Machine-learning estimates (not calculations).

| compound | space group | theory | specific heat at constant volume at 298 K [J g⁻¹ K⁻¹] |
|---|---|---|---|
| YBeSiN3 | Cc | ML-r²SCAN | 0.547 |
| LaMnIrO$_6$ | I4$_1$/amd | ML-r²SCAN | 0.356 |
| Co$_2$YO$_4$ | I4$_1$/a | ML-r²SCAN | 0.501 |
| KLi$_7$Pb$_4$O$_8$ | P4mm | ML-r²SCAN | 0.389 |